Surrogate-model predictions

Formula; Method; Remark; Result
Pm-3m HfRu(100) on Pm-3m VRh3(100); estimated r²SCAN+rVV10; -; work of separation (WoS) 5.1 J/m^2
La2BiO2(103) covered by ZrTe(10-10); estimated r²SCAN+rVV10; -; work of separation (WoS) 0.71 J/m^2
ZrCl2(0001) covered by MgMoN2(0001); estimated r²SCAN+rVV10; -; work of separation (WoS) 0.51 J/m^2
Pm-3n V3Sb(100) on R-3m Th3N4(0001); estimated r²SCAN+rVV10; this method failed a lab check: work of separation; work of separation (WoS) 2.36 J/m^2
VNi3(101) covered by LaRh(010); estimated r²SCAN+rVV10; -; work of separation (WoS) 3.06 J/m^2
Cu(111) on top of matlockite-type BiOCl(001); estimated r²SCAN+rVV10; this method failed a lab check: a work of adhesion's change between two substrates; interfacial cleavage energy 0.44 J/m^2
SrMg2As2(0001) covered by hexagonal BN(0001); estimated r²SCAN+rVV10; -; work of separation (WoS) 0.37 J/m^2
Fm-3m KH(110) on Fm-3m NaCl(110); estimated r²SCAN+rVV10; -; work of separation (WoS) 0.75 J/m^2
t-ZrO2(100) covered by TmMg(100); estimated r²SCAN+rVV10; this method failed a lab check: work of separation; work of separation (WoS) 1.93 J/m^2
ZnF2(100) covered by WSi2(101); estimated r²SCAN+rVV10; this method failed a lab check: work of separation; work of separation (WoS) 1.11 J/m^2
P-62m TaN(10-11) on P4/mmm MnIr(112); estimated r²SCAN+rVV10; -; work of separation (WoS) 3.31 J/m^2
Pt3Si(110) covered by Ni3Sn4(100); estimated r²SCAN+rVV10; -; work of separation (WoS) 3.1 J/m^2
Ni2Ge(001) covered by Ir3Si(001); estimated r²SCAN+rVV10; -; work of separation (WoS) 4.57 J/m^2
MgPSe3(0001) covered by Cr(111); estimated r²SCAN+rVV10; this method failed a lab check: work of separation; work of separation (WoS) 2.33 J/m^2
rhombohedral BaTiO3(11-20) covered by BaZrO3(110); estimated r²SCAN+rVV10; -; work of separation (WoS) 3 J/m^2
Be(0001) covered by LiPb(11-20); estimated r²SCAN+rVV10; -; work of separation (WoS) 1.39 J/m^2